Crystal & Space group & Method & Result \\
\hline
LiCu5Al6Te12 & Pmmn, No. 59 & ML-HSE & high-frequency dielectric constant ε∞ 7.31 \\
Li2CaSiSe4 & P3 & ML-r²SCAN & optical dielectric constant calculated with r2SCAN 5.03 \\
AlGa3Te3S & I4 & ML-r²SCAN & optical dielectric constant calculated with r2SCAN 8.7 \\
RaFeF6 & Fm-3m & ML-HSE & high-frequency dielectric constant ε∞ 2.25 \\
K2GeBr2F4 & Cmcm, No. 63 & ML-r²SCAN and HSE06 & high-frequency dielectric constant ε∞ 2.33 \\
Ba5Eu8Zn4O21 & I4/m, No. 87 & ML-r²SCAN and HSE06 & high-frequency dielectric constant ε∞ 4.15 \\
MgPNS2 & I-4, No. 82 & ML-r²SCAN & high-frequency dielectric constant ε∞ 4.07 \\
HfMn2V4O11 & P-4m2, No. 115 & ML-HSE & high-frequency dielectric constant ε∞ 5.01 \\
LaGaO3 & R-3, No. 148 & ML-r²SCAN & high-frequency dielectric constant ε∞ 4.35 \\
CaCdO2 & I41/amd, No. 141 & ML-r²SCAN & optical dielectric constant calculated with r2SCAN 4.35 \\
SrNb2O6 & C2221, No. 20 & ML-r²SCAN & high-frequency dielectric constant ε∞ 4.81 \\
Si2TeSe3 & C2, No. 5 & ML-HSE & high-frequency dielectric constant ε∞ 6.44 \\
KFeO2 & C2/c, No. 15 & ML-HSE & high-frequency dielectric constant ε∞ 3.20 \\
K2OsO2Br4 & P2221, No. 17 & ML-r²SCAN & high-frequency dielectric constant ε∞ 3.21 \\
Li2V3ZnBiO11 & C2/c, No. 15 & ML-r²SCAN & optical dielectric constant calculated with r2SCAN 4.29 \\
RbTmBr4 & C2/c, No. 15 & ML-r²SCAN and r²SCAN+rVV10 & high-frequency dielectric constant ε∞ 3.00 \\